Output of a DFT surrogate (not first-principles results):

## Ho4Co3CrO12 (space group P41, No. 76)
ML-r2SCAN+U shifted to the HSE06 gap results
birefringence at long wavelengths: 0.023

## GeMo2TeO9 (space group P21, No. 4)
ML-r2SCAN shifted to the HSE06 gap results
birefringence at long wavelengths: 0.14

## Cs7SbTe2 (space group Cmc21, No. 36)
ML-r2SCAN+rVV10 shifted to the HSE06 gap results
birefringence at long wavelengths: 0.05

## K4MgAs2 (space group R-3m, No. 166)
ML-r2SCAN+rVV10 shifted to the HSE06 gap results
birefringence at long wavelengths: 0.19